Properties predicted by machine learning for possibly hypothetical materials (not calculations).

* Ba3Bi2MoO9 (P-1): ML-r2SCAN meta-GGA largest sphere-integrated spin magnetic moment 0.58 μ_B
* Cu5Tc2O2(PO4)4 (C2): ML-r2SCAN+U largest sphere-integrated spin magnetic moment 1.58 μ_B
* MgReSn4 (I4/mcm): ML-r2SCAN meta-GGA largest sphere-integrated spin magnetic moment 0.46 μ_B
* Mn2Sb(PO4)3 (P-1): ML-r2SCAN+U largest sphere-integrated spin magnetic moment 3.96 μ_B
* Ge3MnPt12 (P4/mmm): ML-r2SCAN meta-GGA largest sphere-integrated spin magnetic moment 4.18 μ_B
* KMnP (P4/nmm): ML-r2SCAN meta-GGA largest sphere-integrated spin magnetic moment 3.90 μ_B
* HoY2Co2 (C2/c): ML-r2SCAN meta-GGA (remark: 4f moments left out) largest sphere-integrated spin magnetic moment 1.14 μ_B
* VTa4O12 (C2/c): ML-r2SCAN+U largest sphere-integrated spin magnetic moment 0.78 μ_B
* USbO4 (Cmmm): ML-r2SCAN+U largest sphere-integrated spin magnetic moment 1.21 μ_B
* U2Ni3Ga5 (P4/mnc): ML-r2SCAN meta-GGA largest sphere-integrated spin magnetic moment 2.34 μ_B
* BaV2O5 (Cmcm): ML-r2SCAN+U largest sphere-integrated spin magnetic moment 0.68 μ_B
* Ba15Cu8VO24 (C2): ML-r2SCAN+U largest sphere-integrated spin magnetic moment 0.97 μ_B